Surrogate-model predictions

Compound, Space group, System, Theory, Remark, Energy of the +2/+1 transition above the valence band top [eV]
diamond cubic Si, Fd-3m, Ge_Si-Pd_Si complex, surrogate HSE06, shallow levels aren't counted, 0.02